{"compound": "Y₁₀Sn₆Sb₉Ir₂₀Pd₂Pt₃", "space_group": "C2/m, no. 12", "method": "ML-r2SCAN", "largest sphere-integrated spin magnetic moment [μ_B]": 0.30}
{"compound": "RbNp(PO₄)₂", "space_group": "C2/m, no. 12", "method": "ML-r²SCAN+U", "largest sphere-integrated spin magnetic moment [μ_B]": 1.96}